ML-r2SCAN+rVV10 gives Gd10H11BrP3O3Re [P-1] a hole mass of 3.0 m_e.
ML-r2SCAN+rVV10 gives Br2 Cl4 K2 Zr1 [C2/m] a hole mass of 2.1 m_e.
ML-HSE06 with spin-orbit coupling where it matters, averaged at 300 K predicts that ordered TlBr0.5Cl0.5 [Pmc2_1] has a mean hole mass in HSE06 of 0.6 mₑ.
ML-r2SCAN+rVV10 gives Br6 Ca2 Hg1 [C2/m] a hole mass of 1.6 m_e.
ML-r2SCAN+U predicts that H2 Mn1 O8 S2 [Cmc2_1] has a hole mass of 12 m_e.
ML-r2SCAN+rVV10 predicts that Al1 Mg2 N4 Sb1 [I-4] has a hole mass of 1.9 m_e.
ML-DFT (r2SCAN) predicts that Ca1 F6 Na1 Y1 [P3] has a hole mass of 9 m_e.
ML-r2SCAN+rVV10 predicts that Ag1 Cl7 Hg6 Pb1 Se4 [Cc] has a hole mass of 2.7 m_e.
ML-DFT (r2SCAN) gives CaAg2ZnF8 [P-1] a hole mass of 8 m_e.
ML-DFT (r2SCAN) predicts that Be1 Ca1 Se2 [R3m] has a hole mass of 0.7 m_e.
ML-r2SCAN+rVV10 gives Ac1 Ag1 P3 Sc1 Se7 [P1] a hole mass of 1.2 m_e.
ML-r2SCAN+rVV10 gives C12H9N2O5PV [P2_1/m] a hole mass of 17 m_e.
ML-r2SCAN+U gives Ba3Ni2O5 [P4/mmm] a hole mass of 2.0 m_e.
ML-DFT (r2SCAN) predicts that SrCo2F6 [Cm] has a hole mass of 36 m_e.
ML-r2SCAN+rVV10 gives NaCl·H2Se [Pmma] a hole mass of 1.6 m_e.
ML-DFT (r2SCAN) predicts that KCoZnF6 [P312] has a hole mass of 35 m_e.
ML-r2SCAN+U, without spin-orbit coupling, averaged at 300 K, over all directions gives Ge1 Mg35 Mn4 O40 [Cm] a mean hole mass of 21 mₑ.
ML-r2SCAN+rVV10 gives C10H8Cu2Fe [P2_1] a hole mass of 12 m_e.
ML-r2SCAN+rVV10 predicts that ordered Ba0.5Ca0.5I2 [P2/m] has a hole mass of 1.4 m_e.
ML-r2SCAN+rVV10 gives SrLi2SnSeS3 [P1] a hole mass of 1.0 m_e.
ML-r2SCAN+rVV10 predicts that C14H24Cu2O22 [P-1] has a hole mass of 17 m_e.
ML-r2SCAN+U+rVV10 gives Cl8 K3 Mn2 Tl1 [P-3m1] a hole mass of 6 m_e.
ML-DFT (r2SCAN) predicts that Ba1 F5 Sc1 [Immm] has a hole mass of 7 m_e.
ML-r2SCAN+rVV10 gives SmCoB5O10 [P21/c] a hole mass of 25 m_e.